Estimates, from a fitted model

# ML-estimated band gap [eV]; ML-estimated thermal conductivity [W/mK]; ML-estimated dielectric constant ε_∞; ML-estimated highest optical phonon frequency [cm^-1]
Rb₅Pr₂TaS₈ (rubidium praseodymium tantalum sulfide) 2.68, 0.68, 4.16, 376
RbB₃P₁.₉₂As₀.₀₈S₁₀ 3.31, 1.68, 4.31, 904
Li₂CdGeSe₄ 2.20, 2.06, 5.4, 372
ZrSe₁.₈₈S₀.₁₂ 1.10, 4.47, 9.7, 285
Bi2Cu(TeO3)4 2.37, 1.37, 4.79, 785
AsGeNaS4 2.46, 1.19, 5.2, 440
DyBGeSe4 1.71, 1.02, 8.3, 643
SiSe0.5S1.5 2.98, 4.70, 4.34, 590
Sr₂Ti₀.₉₈Ce₀.₀₂Se₃F₂ 0.97, 1.19, 5.9, 433
TbO₁₂ (terbium oxide) 2.26, 1.50, 3.15, 1479
K₂Hg₃Sn₁.₉₂Ge₀.₀₈O₈ 2.70, 1.48, 3.74, 732
Ca₂MgMoO₆ (calcium magnesium molybdenum oxide) 2.75, 3.31, 4.34, 803
orthorhombic Zr₀.₃₉Ti₀.₆₁SnSe₃ (zirconium titanium tin selenide) (#62) 0.70, 0.78, 13.0, 281
Ba₃Gd₂(VO₄)₄ 3.22, 2.00, 3.85, 899
Al0.015Sn0.985Se2 1.15, 4.92, 9.3, 267
MgBiO₂Cl 3.69, 2.07, 3.91, 641
CaNi₂(VO₄)₂ 2.16, 3.43, 4.10, 918
AlTmS₃ (aluminum thulium sulfide) 3.25, 1.66, 5.7, 448
Cs₂AgBiBr₁.₃I₄.₇ 1.99, 0.283, 5.4, 156
Zn0.03Cd0.97S 2.45, 9.0, 5.2, 297
LaFeTeO 1.20, 2.56, 7.4, 457
TlBr₀.₀₅Cl₂.₉₅ 3.16, 0.61, 3.62, 333
SnTlS₂ (tin thallium sulfide) 1.52, 0.95, 8.9, 285
Al₂CoBr₈ (aluminum cobalt bromide) 3.57, 0.89, 3.19, 409